Values estimated by a neural network for known or invented materials:

[ML-r2SCAN+rVV10 with HSE06 band edges] I41/amd Sn(110) on Pca21 ZrO2(100) (remark: this method failed a lab check): Schottky barrier to the conduction band = 1.4 eV
[ML-r2SCAN+rVV10 with HSE06 band edges] Sb2Te(0001)/Sc2Sn2S7(110) [Fd-3m] Schottky contact (remark: this method failed a lab check): Schottky barrier to the conduction band = 0.2 eV